Estimates, from a fitted model

Each compound, then its ML-estimated band gap [eV]
Na3AgSn3S8: 2.13
NbBrO: 1.35
Cs2CuSe4Sn: 1.53
Ba1.8Cd0.2GdInTe5: 1.35
In0.85Ga0.15Sb (F-43m): 0.22
Bi2MgI2O11: 3.04
Pb0.96Mn0.04F2: 5.21
Eu2ZnGe2S2.4Se3.6O: 2.08